Calculated results with some random noise added

formula & symmetry & system & method & remark & result \\
\hline
cobalt disilicide (CoSi$_{2}$) & Fm$\bar{3}$m & migration of the Re$_\text{Co}$–Vac$_\text{Co}$ pair, fluorite-type & approximate r2SCAN meta-GGA & - & ΔE$_{m}$ for 3D migration 2.55 eV \\
gallium phosphide (GaP) & - & diffusion of interstitial Be, +2 charge state & approximate HSE06 hybrid DFT & - & ΔE$_{m}$ for 3D migration 0.96 eV \\
zirconium silicate (ZrSiO$_{4}$) & I4$_{1}$/amd & diffusion of interstitial Ti, zircon-type, +2 charge state, unpaired electrons: 2 & approximate r2SCAN meta-GGA & - & migration barrier along [0 0 1] 0.13 eV \\
ordered Hf$_{0.5}$Zr$_{0.5}$O$_{2}$ & Pc & diffusion of interstitial B, ordered ferroelectric, -1 charge state & approximate r2SCAN meta-GGA & - & migration barrier along [0 0 1] 1.58 eV \\
aluminum (Al) & - & migration of the Mn$_\text{Al}$–Vac$_\text{Al}$ pair & approximate r2SCAN meta-GGA & - & ΔE$_{m}$ for 3D migration 1.39 eV \\
Ti & P63/mmc & N migration by the interstitial mechanism, hcp & approximate r2SCAN meta-GGA & - & ΔE$_{m}$ for 3D migration 2.49 eV \\
aluminum nitride (AlN) & - & diffusion of interstitial Ru, +1 charge state, unpaired electrons: 1 & approximate HSE06 hybrid DFT & r2SCAN's barrier changed by +0.38 eV from the smaller supercell to the larger, so it may not be converged in the cell's size; The lowest form's or the saddle's largest moves, in the smaller cell and then in HSE06, add up to over 0.8 Å, so HSE06's value is less sure & energy barrier for migration within the (0 0 1) plane 1.27 eV \\
zinc selenide (ZnSe) & - & migration of the Al$_\text{Zn}$–Vac$_\text{Zn}$ pair, -1 charge state & approximate HSE06 hybrid DFT & - & ΔE$_{m}$ for 3D migration 1.41 eV \\
ZrO2 & P21/c & Ti migration by the interstitial mechanism, monoclinic, charge +4 & approximate r2SCAN meta-GGA & - & migration barrier along [1 0 1] 2.51 eV \\
tungsten (W) & - & migration of the Au$_\text{W}$–Vac$_\text{W}$ pair & approximate r2SCAN meta-GGA & - & ΔE$_{m}$ for 3D migration 1.94 eV \\
La2O3 & P-3m1 & Ar migration by the interstitial mechanism, hexagonal, charge 0 & approximate HSE06 hybrid DFT & - & energy barrier for migration within the (0 0 1) plane 0.46 eV \\
YAG (Y$_{3}$Al$_{5}$O$_{12}$) & Ia$\bar{3}$d & diffusion of interstitial Zr, garnet, +4 charge state & approximate HSE06 hybrid DFT & In r2SCAN a form with the displaced host atom further from the guest, or the host further rearranged, lies up to 0.2 eV below the lowest compact form & ΔE$_{m}$ for 3D migration 1.79 eV \\